{"formula": "MgCN₂(011̄2) with a BaNiO₃(101̄0) overlayer", "xc": "ML-r²SCAN+rVV10", "shortest distance across [Å]": 2.24}
{"formula": "Hf₃Ge₂(100) with an Os(0001) overlayer", "xc": "ML-r²SCAN+rVV10", "shortest distance across [Å]": 2.48}
{"formula": "Fd-3m SrPd2(100) on P42/mnm NiF2(100)", "xc": "ML-r²SCAN+rVV10", "shortest distance across [Å]": 2.30}
{"formula": "P-421m BaTe3(001) on Pnma CaSc2O4(001)", "xc": "ML-r²SCAN+rVV10", "shortest distance across [Å]": 2.49}
{"formula": "SiO₂(100) (P4₁2₁2) with a LaZn(110) overlayer", "xc": "ML-r²SCAN+rVV10", "shortest distance across [Å]": 2.25}
{"formula": "Co₂FeAl(110) with a RbLaS₂(101̄4) overlayer", "xc": "ML-r²SCAN+rVV10", "shortest distance across [Å]": 2.31}
{"formula": "P63/mmc LaSeF(0001) on Pnma NaMgF3(010)", "xc": "ML-r²SCAN+rVV10", "shortest distance across [Å]": 2.09}
{"formula": "AcCl₃(112̄0) with a Zr(0001) overlayer, coincidence cell 2", "xc": "ML-r²SCAN+rVV10", "shortest distance across [Å]": 2.63}
{"formula": "SrTiO₃(100) with a CaMoO₄(001) overlayer, coincidence cell 3", "xc": "ML-r²SCAN+rVV10", "shortest distance across [Å]": 2.08}
{"formula": "CaZrO₃(100) with an As₂Te₃(001) overlayer", "xc": "ML-r²SCAN+rVV10", "shortest distance across [Å]": 1.96}
{"formula": "SrO(100) with a ScB₁₂(100) overlayer", "xc": "ML-r²SCAN+rVV10", "shortest distance across [Å]": 1.53}
{"formula": "Sc₂O₃(100) with a ZnPdF₆(011̄2) overlayer", "xc": "ML-r²SCAN+rVV10", "shortest distance across [Å]": 1.89}